Values estimated by a neural network for possibly hypothetical materials.

We ran ML-r2SCAN+rVV10 on amorphous Al60Pb27Hf8Y5 oxynitride with 26% N (remark: a learned potential made the glass) and found that its formation energy per atom is -2.42 eV per atom.
We ran ML-r2SCAN+rVV10 on amorphous Si90B10 at 2.399 g/cm³ (remark: a learned potential made the glass) and found that its formation energy per atom is 0.30 eV per atom.
We ran ML-r2SCAN+rVV10 on a-Hf₁₄.₃W₁₃.₄Y₁.₅O₇₀.₉ (remark: a learned potential made the glass) and found that its formation energy per atom is -2.94 eV per atom.
When amorphous Co70Cu19C5W6 is calculated with ML-DFT-r2SCAN (remark: a learned potential made the glass), the formation energy per atom is 0.23 eV per atom.
When a-Si₂₇.₆Al₆.₉O₆₅.₅ is calculated with ML-r2SCAN+rVV10 (remark: a learned potential made the glass), the formation energy per atom is -2.98 eV per atom.
We ran ML-r2SCAN+rVV10 on a-Te₂₁.₅Bi₉.₃Zr₂.₁Nb₁.₇O₆₅.₄ (remark: a learned potential made the glass) and found that its formation energy per atom is -1.43 eV per atom.
When a-La₂₅.₈Ti₆.₃Nb₄.₈O₆₃.₂ is calculated with ML-r2SCAN+rVV10 (remark: a learned potential made the glass), the formation energy per atom is -3.60 eV per atom.
When a-Al₁₇Si₁₃Hf₆.₁O₆₃.₈ is calculated with ML-r2SCAN+rVV10 (remark: a learned potential made the glass), the formation energy per atom is -3.18 eV per atom.
We ran ML-r2SCAN+rVV10 on amorphous Si40Hf30Zr20Y10 oxide (remark: a learned potential made the glass) and found that its formation energy per atom is -3.40 eV per atom.
We ran ML-r2SCAN+rVV10 on amorphous Fe58Hf26Y16 oxynitride with 64% N (remark: a learned potential made the glass) and found that its formation energy per atom is -1.57 eV per atom.
When a-Si₃₃.₄Sc₈.₉O₁₃.₃N₄₄.₅ is calculated with ML-r2SCAN+rVV10 (remark: a learned potential made the glass), the formation energy per atom is -1.64 eV per atom.
When aluminum-magnesium-lanthanum metallic glass (61 at.% Al, 32 at.% Mg and 7 at.% La) is calculated with ML-DFT-r2SCAN (remark: a learned potential made the glass), the formation energy per atom is -0.05 eV per atom.
When tantalum-titanium-nickel metallic glass (66 at.% Ta, 17 at.% Ti and 17 at.% Ni) is calculated with ML-DFT-r2SCAN (remark: a learned potential made the glass), the formation energy per atom is 0.06 eV per atom.
When amorphous Si58H42 at 1.854 g/cm³ is calculated with ML-r2SCAN+rVV10 (remark: a learned potential made the glass), the formation energy per atom is 0.18 eV per atom.
When amorphous As79Hf21 oxide is calculated with ML-r2SCAN+rVV10 (remark: a learned potential made the glass), the formation energy per atom is -1.98 eV per atom.
When amorphous gallium-carbon-oxygen-hydrogen (64 at.% Ga, 7 at.% C, 13 at.% O and 16 at.% H, mass density 2.217 g cm⁻³) is calculated with ML-r2SCAN+rVV10 (remark: a learned potential made the glass), the formation energy per atom is -0.24 eV per atom.
We ran ML-r2SCAN+rVV10 on amorphous germanium-antimony-tellurium (29 at.% Ge, 12 at.% Sb and 59 at.% Te) (remark: a learned potential made the glass) and found that its formation energy per atom is 0.04 eV per atom.
We ran ML-r2SCAN+rVV10 on a-Si₁₉.₁Mg₇.₈Ge₄.₉P₃.₅O₆₄.₇ (remark: a learned potential made the glass) and found that its formation energy per atom is -2.72 eV per atom.
When amorphous germanium-antimony-tellurium-sulfur (22 at.% Ge, 25 at.% Sb, 35 at.% Te and 18 at.% S) is calculated with ML-r2SCAN+rVV10 (remark: a learned potential made the glass), the formation energy per atom is -0.03 eV per atom.
We ran ML-r2SCAN+rVV10 on a-Pb₁₈.₈In₁₇.₁Ga₇.₉O₅₆.₂ (remark: a learned potential made the glass) and found that its formation energy per atom is -1.65 eV per atom.
We ran ML-r2SCAN+rVV10 on amorphous Si67B27Al6 oxide (remark: a learned potential made the glass) and found that its formation energy per atom is -2.87 eV per atom.
We ran ML-r2SCAN+rVV10 on a-(Si₀.₈₂Hf₀.₁₈)O₂ (remark: a learned potential made the glass) and found that its formation energy per atom is -3.07 eV per atom.
We ran ML-DFT-r2SCAN on amorphous Co75Al19Si6 (remark: a learned potential made the glass) and found that its formation energy per atom is -0.09 eV per atom.
When a-Ga₂₀.₂Al₁₈.₉Sr₃.₉O₄₅.₆N₁₁.₄ is calculated with ML-r2SCAN+rVV10 (remark: a learned potential made the glass), the formation energy per atom is -2.30 eV per atom.